According to ML-DFT-r2SCAN, a dilute Ti solute in tetragonal Sn (space group I41/amd, No. 141) has an enthalpy of dissolution of the solute from its elemental form of 0.63 eV.
According to ML-DFT-r2SCAN, a dilute Ga solute in Rh has an enthalpy of dissolution of the solute from its elemental form of -1.23 eV.